Estimates, from a fitted model

For each compound: ML-estimated band gap [electron volts]; ML-estimated heat of formation [eV/atom]; ML-estimated thermal conductivity λ [W m⁻¹ K⁻¹]
Rb5Li6Al11O22: 6.76, -3.0, 3.19
K2AgIBr2: 3.42, -1.4, 0.412
InN0.01Sb0.99: 0.13, -0.14, 8.7
SnS6As2: 2.08, -0.25, 2.24
Cd3Te2Cl2: 2.57, -0.8, 0.64
In0.7Al0.3CuSe2: 1.34, -0.60, 2.44
Ca2.7Ba0.3WO6: 3.67, -3.0, 2.12
La2CoAlO6: 2.16, -3.2, 4.74
Co(IO3)3: 3.08, -0.49, 1.55
Ti7O8N4: 1.94, -2.7, 4.67
GaP0.96As0.04: 2.21, -0.51, 42.4
Nd0.97Bi0.03P3O9: 7.04, -2.8, 2.10
BaV4O10: 1.28, -2.6, 1.55
FeAs0.95V0.05O4: 2.47, -1.6, 5.3
BeTe0.99Se0.01: 2.82, -0.49, 42.2
Li2NaTmCl6: 6.83, -2.3, 1.05
Eu2Ge0.6Ru0.4B2O8: 2.67, -2.9, 4.12
Ba3Gd2(PO4)4: 6.69, -3.3, 2.07
Eu2Mn(SeO)2: 1.31, -2.4, 2.17
ScCu2.97Li0.03Se3: 0.54, -0.8, 1.11
Ag6PSe5Br: 1.51, -0.22, 0.225
IrPS: 1.75, -0.9, 22.4
LuIn3Bi6S15: 1.28, -0.62, 0.69
LaSbO4: 3.95, -2.7, 3.84
CsZn4In5Se12: 2.03, -0.79, 1.24
Al0.41In0.59Sb0.59As0.41: 0.86, -0.28, 3.60
rhombohedral Cr0.3Al0.7GeTe3 (R-3, rhombohedral): 0.61, -0.35, 0.99
LiGa0.9In0.1Te2: 2.01, -0.71, 3.36
orthorhombic CaCr0.99Sc0.01O3 (Pnma, orthorhombic): 0.82, -2.7, 3.82
Yb(AsO2)2: 2.71, -2.2, 2.68
LiGa2CuSe4: 2.14, -0.8, 2.96
Sr0.6Ba0.4Bi2Ti3O10: 3.27, -2.7, 1.30